monoclinic PdN2F3 in No. 12; ML-HSE06; predicted energy band gap: 2.22 eV
rhombohedral Mg2CuFSe4 in No. 148; ML-r²SCAN+rVV10; ΔH_f: -1.18 eV atom⁻¹
MgS0.875Te0.125/AlAs0.25P0.75 on ZnSe0.9375Te0.0625(001); ML-HSE06 with spin–orbit coupling (remark: this method failed a lab check); conduction band lineup (second layer measured from the first layer): -0.56 eV
Chevrel-phase Mo6YbS8; ML-r²SCAN+rVV10; modulus of elasticity in shear: 35.6 GPa
arsenene monolayer supported on 1T-TaSe2; ML-r²SCAN+rVV10; unrelaxed interfacial cleavage energy: 0.28 J m⁻²
tetragonal aluminum magnesium germanide (Al2MgGe2) in No. 127, neutral point defect V_Mg, μ_Mg at the Mg-rich limit; ML-r2SCAN; ΔE_f: 0.66 eV
melt-quenched amorphous Sb0.3B0.44S0.26; ML-r²SCAN+rVV10 (remark: a learned potential made the glass); ΔE_f: -0.13 eV atom⁻¹
GaP(100) (F-43m) with a Bi2Te3(0001) (R-3m) overlayer, lattice match 2; ML-r²SCAN+rVV10 (remark: this method failed a lab check); W_sep: 0.41 J m⁻²